{"compound": "LiScSeS", "space_group": "C2/m", "method": "ML-HSE", "high-frequency dielectric constant ε∞": 6.3}
{"compound": "NbC", "space_group": "P-62m", "system": "(10-11) surface", "method": "an ML model of the study of adsorption in HSE06 (starting from r²SCAN's structures)", "OH adsorption energy (HSE06) [eV]": -1.3}
{"compound": "amorphous AgBaGeS (atomic ratio Ag:Ba:Ge:S = 19:14:46:21)", "method": "ML-r²SCAN", "remark": "a learned potential made the glass", "static relative permittivity εr": 23}
{"compound": "La4O18PtSi5", "space_group": "P1", "method": "ML-r²SCAN", "hole effective mass [m_0]": 13}
{"compound": "crystalline PtRu in contact with a-ZrO2", "method": "ML-r²SCAN", "remark": "a learned potential made the glass; this method failed a lab check", "effective gate work function φm,eff [eV]": 4.9}
{"compound": "ScNi2/4H-SiC(0001) interface", "method": "ML-r²SCAN with HSE06 band edges", "remark": "this method failed a lab check", "Schottky barrier Φn [eV]": 1.4}
{"compound": "S6Sb4TeW", "space_group": "C2/m", "method": "ML-HSE", "predicted energy band gap [eV]": 0.4}
{"compound": "AlCoV6", "space_group": "Pm-3", "method": "ML-r²SCAN", "predicted energy band gap [eV]": 0.0}
{"compound": "CuSc3Se7Sn", "space_group": "P6_3", "system": "Cu–Sn antisite pair, charge: 0", "method": "ML-r²SCAN", "site-exchange energy for two neighboring atoms [eV]": 1.9}
{"compound": "BaGeSr", "space_group": "P3", "method": "ML-r²SCAN", "predicted energy band gap [eV]": 0.3}
{"compound": "amorphous Si–Y–O–N (36.8 at.% Si, 3.6 at.% Y, 20.9 at.% O and 38.7 at.% N)", "method": "ML-r²SCAN+rVV10", "remark": "a learned potential made the glass", "elastic modulus [GPa]": 181}
{"compound": "amorphous GeSbSe (atomic ratio Ge:Sb:Se = 23:26:51)", "method": "ML-r²SCAN+D3", "remark": "a learned potential made the glass", "ΔE_form [eV atom⁻¹]": -0.1}